# ML estimates for real and hypothetical materials (not simulated directly)

With ML-HSE06 hybrid DFT, we obtain for N on the C site in SiC (silicon carbide) (space group F-43m, #216) (remark: further charges may be stable) a (+/0) level's depth below the conduction band minimum of 0.0 eV.
Calculations on Tb on the Mg site in AlLi3Mg3P4 (space group F-43m, #216) with ML-r2SCAN with HSE06 band edges (remark: further charges may be stable; 4f levels left out) yield a (+/0) level's depth below the conduction band minimum of 0.1 eV.
Calculations on vanadium on the Mg site in CaMg3N4Si (space group I41/a, #88) with ML-r2SCAN with HSE06 band edges (remark: further charges may be stable) yield a (+/0) level's depth below the conduction band minimum of 0.9 eV.
With ML-r2SCAN with HSE06 band edges, we obtain for vanadium on the Mg site in Ga2MgN4Si (space group I-42m, #121) (remark: further charges may be stable) a (+/0) level's depth below the conduction band minimum of 0.9 eV.
Calculations on a P-site vacancy in CoP2Tl (space group P-4m2, #115) with ML-DD-RSH-CAM (remark: further charges may be stable) yield a (+/0) level's depth below the conduction band minimum of 0.4 eV.
With ML-r2SCAN with HSE06 band edges, we obtain for S on As's site in FeAs4 (space group C2221) (remark: further charges may be stable) a (+/0) level's depth below the conduction band minimum of 0.1 eV.
With ML-r2SCAN+rVV10 with HSE06 band edges, we obtain for Sb on the Ge site in ordered GeSe0.875S0.125 (space group P-1, #2) (remark: further charges may be stable) a (+/0) level's depth below the conduction band minimum of 0.2 eV.
With ML-r2SCAN with HSE06 band edges, we obtain for N on the O site in Ba2O6SbY (space group Fm-3m, #225) (remark: further charges may be stable) a (+/0) level's depth below the conduction band minimum of 4.4 eV.
Calculations on H at an interstitial site in ZnSiO3 (zinc metasilicate) (space group R3c, #161) with ML-r2SCAN with HSE06 band edges (remark: further charges may be stable) yield a (+/0) level's depth below the conduction band minimum of 0.5 eV.
With ML-HSE06 hybrid DFT, we obtain for Re on the Ca site in orthorhombic dicalcium germanide (remark: further charges may be stable) a (+/0) level's depth below the conduction band minimum of 0.3 eV.
Calculations on a native Al interstitial in AlO8Se2V (space group P21/c, #14) with ML-HSE06 hybrid DFT (remark: further charges may be stable) yield a (+/0) level's depth below the conduction band minimum of 1.6 eV.
With ML-HSE06 hybrid DFT, we obtain for Sr on the Ag site in AgSe2Tm (space group P212121, #19) (remark: further charges may be stable; 4f levels left out) a (+/0) level's depth below the conduction band minimum of 0.0 eV.
With ML-HSE06 hybrid DFT, we obtain for F on the O site in GeO6Se2 (space group P21/c, #14) (remark: further charges may be stable) a (+/0) level's depth below the conduction band minimum of 3.2 eV.
With ML-HSE06 hybrid DFT, we obtain for Cl on the O site in O12P3Sn2Tl (space group R-3c, #167) (remark: further charges may be stable) a (+/0) level's depth below the conduction band minimum of 1.0 eV.
Calculations on W on the As site in As2CaO6 (space group P-31m, #162) with ML-HSE06 hybrid DFT (remark: further charges may be stable) yield a (+/0) level's depth below the conduction band minimum of 2.1 eV.
Calculations on an O-site vacancy in Li5NbO5 (space group C2/m, #12) with ML-r2SCAN with HSE06 band edges (remark: further charges may be stable) yield a (+/0) level's depth below the conduction band minimum of 0.8 eV.